Surrogate-model predictions

| compound | system | functional | Fermi-level-dependent binding energy at the valence band's top [eV] |
|---|---|---|---|
| β-Si3N4 | nearest-neighbor pair of a magnesium atom occupying a silicon site and carbon in place of one silicon atom | ML-predicted HSE06 | 1.54 |